Task: estimate the ML-r2SCAN+rVV10 result for nickel(001)/B-ended molybdenum diboride (0001) (remark: this method failed a lab check).
Answer: interface separation energy 4.72 J/m^2

Task: estimate the ML-r2SCAN+rVV10 result for CuAu(101)/magnesium fluoride (100) (remark: this method failed a lab check).
Answer: interface separation energy 0.34 J/m^2

Q: What does ML-r2SCAN+rVV10 give for osmium(0001)/yttrium orthoaluminate (010) (remark: this method failed a lab check)?
A: The interface separation energy is 2.11 J/m^2.

Q: What does ML-r2SCAN+rVV10 give for In(101) on MgWO4(−111) (wolframite structure) (remark: this method failed a lab check)?
A: The interface separation energy is 0.41 J/m^2.

Q: What does ML-r2SCAN+rVV10 give for Ni(001) on B-ended NbB2(0001) (aluminium diboride structure) (remark: this method failed a lab check)?
A: The interface separation energy is 4.88 J/m^2.

Task: estimate the ML-r2SCAN+rVV10 result for gallium(010)/calcium molybdate (112) (remark: this method failed a lab check).
Answer: interface separation energy 0.62 J/m^2

Q: What does ML-r2SCAN+rVV10 give for iridium(001)/Ti-ended pentatitanium trisilicide (0001) (remark: this method failed a lab check)?
A: The interface separation energy is 5.52 J/m^2.

Q: What does ML-r2SCAN+rVV10 give for Pt(111) on NbN(110) (rock salt structure) (remark: this method failed a lab check)?
A: The interface separation energy is 4.00 J/m^2.

Task: estimate the ML-r2SCAN+rVV10 result for gallium(010)/ditantalum silicide (112) (remark: this method failed a lab check).
Answer: interface separation energy 2.94 J/m^2

Task: estimate the ML-r2SCAN+rVV10 result for Zn(0001) on Sr-ended SrMoO3(001) (cubic perovskite structure) (remark: this method failed a lab check).
Answer: interface separation energy 1.02 J/m^2

Q: What does ML-r2SCAN+rVV10 give for titanium nitride (001)/tantalum(V) nitride (011) (remark: this method failed a lab check)?
A: The interface separation energy is 1.26 J/m^2.

Q: What does ML-r2SCAN+rVV10 give for zinc(0001)/niobium monoboride (010) (remark: this method failed a lab check)?
A: The interface separation energy is 3.31 J/m^2.